Estimated by a model fitted to DFT

compound & theory & work of separation [J/m²] \\
\hline
film of Ge$_{2}$ON$_{2}$(010) on InTaO$_{4}$(010) & estimated r2SCAN+rVV10 & 2.07 \\
film of Rb$_{2}$Se(111) on HfSe$_{2}$(0001) & estimated r2SCAN+rVV10 & 0.24 \\